Crystal, Space group, Theory, Electron-phonon resistivity at 300 K [μΩ·cm]
SmNi₂Ga₂, #139, ML-r2SCAN, 25